Source of all values: a machine-learned model estimating the named method's output, not calculations or measurements. Some random noise has been added.

Method: ML-r2SCAN; property: interface segregation energy (lowest-energy interface site minus semiconductor bulk site); structure: an extra Nb atom between lattice sites at the interface of Ge(110) with an overlayer of TiSi2 (remark: an idealized interface); value: -3.4 eV.
The ML-HSE06 number for the defect-pair binding energy of a defect pair in Hf0.5Zr0.5O2 in hafnia's polar orthorhombic form, with Hf and Zr in alternate (001) planes with Bi occupying one Hf site next to N substituting for O (remark: all defects neutral) is 3.3 eV.
With exchange and correlation described by ML-HSE06, the neutral-pair binding energy (positive when the pair is more stable than its separate neutral parts) for Au substituting for Ge paired with interstitial Pt at nearest-neighbour distance in Ge is 1.00 eV.
For Br occupying one S site next to a single Br atom replacing S in bulk 2H-WS2, the neutral-pair binding energy (positive when the pair is more stable than its separate neutral parts) at the ML-HSE06 level of theory is about 0.4 eV.
What does ML-r2SCAN+rVV10 give for the relaxed work of separation (impurity left on the energetically preferred surface) of Ag(111) on molybdenum disilicide-type WSi2(001) with Cl at 0.92 monolayer coverage between them (remark: this method has passed no lab check, and failed one on pairs that react)? about 2.0 J/m².
Within ML-r2SCAN, the segregation energy (dopant energy at the best interface site minus that inside the semiconductor) for a single Ru interstitial at the amorphous Nb0.9Ti0.1O2.45/SiGe(001) interface (remark: an idealized interface; a learned potential made the glass) comes to about 0.4 eV.
ML-HSE06 puts the full dissociation energy (cost of separating the cluster into a vacancy and individual dopants, all neutral) for the vacancy-dopant cluster BiGa2V in germanium at about 3.1 eV.
The predicted dopant segregation energy (positive if the dopant prefers the semiconductor interior to every interface site) for the F_i defect at the junction of Ta2C and Si(001) (remark: an idealized interface), using ML-r2SCAN, is -1.4 eV.
Note on the Be_Si substitutional defect at the interface of Si(001) with an overlayer of amorphous Ho2Si2O7 (remark: an idealized interface; a learned potential made the glass): interface segregation energy (lowest-energy interface site minus semiconductor bulk site) with ML-r2SCAN is -0.45 eV.
